Surrogate-model predictions

wurtzite GaN in P6_3mc, hexagonal, lithium–niobium defect pair (Li(i)–Nb(Ga)) by ML-predicted DFT-HSE06 (remark: shallow levels aren't counted) => (3+/2+) charge transition level above the VBM 1.61 eV